ML-r2SCAN+rVV10 with HSE06 band edges predicts that fcc gold (111) on a cubic barium oxide (100) substrate (remark: this method failed a lab check) has an n-type Schottky barrier height of 2.29 eV.
ML-r2SCAN+rVV10 with HSE06 band edges predicts that cubic ruthenium aluminide (100) on a tetragonal AlGaAs2 (100) [zincblende (110)] substrate (remark: this method failed a lab check) has an n-type Schottky barrier height of 0.96 eV.
ML-r2SCAN+rVV10 with HSE06 band edges predicts that hexagonal magnesium (0001) on a cubic gallium nitride (110) substrate (remark: this method failed a lab check) has an n-type Schottky barrier height of 0.94 eV.
ML-r2SCAN+rVV10 with HSE06 band edges gives cubic ScPd3 (100) on a zircon-type NbBO4 (100) substrate (remark: this method failed a lab check) an n-type Schottky barrier height of 0.52 eV.
ML-r2SCAN+rVV10 with HSE06 band edges gives orthorhombic Ag3Sn (100) on a cubic rubidium chloride (100) substrate (remark: this method failed a lab check) an n-type Schottky barrier height of 2.82 eV.
ML-r2SCAN+rVV10 with HSE06 band edges gives orthorhombic iridium monosilicide (101) on a cubic strontium sulfide (100) substrate (remark: this method failed a lab check) an n-type Schottky barrier height of 1.23 eV.
ML-r2SCAN+rVV10 with HSE06 band edges gives CsCl-type NdHg (100) on a trigonal silicon nitride (10-10) substrate (remark: this method failed a lab check; 4f levels left out) an n-type Schottky barrier height of 3.34 eV.
ML-r2SCAN+rVV10 with HSE06 band edges predicts that cubic MgAg (100) on a M-LiTa3O8 (110) substrate (remark: this method failed a lab check) has an n-type Schottky barrier height of 0.20 eV.
ML-r2SCAN+rVV10 with HSE06 band edges gives anti-ThCr2Si2-type Gd2BiO2 (001) on a tetragonal InGaAs2 (100) [zincblende (110)] substrate (remark: this method failed a lab check; 4f levels left out) an n-type Schottky barrier height of -0.07 eV.
ML-r2SCAN+rVV10 with HSE06 band edges gives hexagonal lanthanum (0001) on a monoclinic magnesium molybdate (110) substrate (remark: this method failed a lab check) an n-type Schottky barrier height of 0.60 eV.
ML-r2SCAN+rVV10 with HSE06 band edges predicts that tetragonal tantalum phosphide (001) on a cubic indium oxide (100) substrate (remark: this method failed a lab check) has an n-type Schottky barrier height of -0.44 eV.
ML-r2SCAN+rVV10 with HSE06 band edges predicts that tetragonal niobium phosphide (001) on a cubic potassium magnesium fluoride (110) substrate (remark: this method failed a lab check) has an n-type Schottky barrier height of 2.56 eV.
ML-r2SCAN+rVV10 with HSE06 band edges gives monoclinic hafnium tritelluride (001) on a tetragonal barium titanate (110) substrate (remark: this method failed a lab check) an n-type Schottky barrier height of 1.33 eV.
ML-r2SCAN+rVV10 with HSE06 band edges gives cubic ScPt3 (100) on a tetragonal lead titanate (100) substrate (remark: this method failed a lab check) an n-type Schottky barrier height of 0.40 eV.
ML-r2SCAN+rVV10 with HSE06 band edges predicts that tetragonal Nb5Se4 (100) on a tetragonal tungsten trioxide (001) substrate (remark: this method failed a lab check) has an n-type Schottky barrier height of -0.69 eV.
ML-r2SCAN+rVV10 with HSE06 band edges gives C40 niobium digermanide (0001) on a trigonal lithium hexafluorozirconate (10-10) substrate (remark: this method failed a lab check) an n-type Schottky barrier height of 2.07 eV.
ML-r2SCAN+rVV10 with HSE06 band edges predicts that cubic ZrRu (110) on an orthorhombic AlInN2 (100) [wurtzite (11-20)] substrate (remark: this method failed a lab check) has an n-type Schottky barrier height of 0.44 eV.
ML-r2SCAN+rVV10 with HSE06 band edges gives orthorhombic copper germanide (001) on a monoclinic gallium(III) selenide (010) substrate (remark: this method failed a lab check) an n-type Schottky barrier height of 0.97 eV.
ML-r2SCAN+rVV10 with HSE06 band edges predicts that I4/mmm Pt2Si(112) on Fm-3m Li2Te(111) (remark: this method failed a lab check) has an n-type Schottky barrier height of 1.65 eV.
ML-r2SCAN+rVV10 with HSE06 band edges predicts that Pm-3m NiAl(111) on F-43m BeSe(110) (remark: this method failed a lab check) has an n-type Schottky barrier height of 1.58 eV.
ML-r2SCAN+rVV10 with HSE06 band edges gives cubic Laves phase PrPt2 (110) on a monoclinic Cu2SiS3 (010) substrate (remark: this method failed a lab check; 4f levels left out) an n-type Schottky barrier height of 1.42 eV.
ML-r2SCAN+rVV10 with HSE06 band edges gives CsCl-type YbPd (111) on an orthorhombic Y3TaO7 (110) substrate (remark: this method failed a lab check) an n-type Schottky barrier height of 0.84 eV.
ML-r2SCAN+rVV10 with HSE06 band edges predicts that D022 NbGa3 (001) on an orthorhombic SrGa2Te4 (010) substrate (remark: this method failed a lab check) has an n-type Schottky barrier height of -0.12 eV.
ML-r2SCAN+rVV10 with HSE06 band edges gives cubic ytterbium (110) on a tetragonal copper indium sulfide (101) substrate (remark: this method failed a lab check) an n-type Schottky barrier height of 0.04 eV.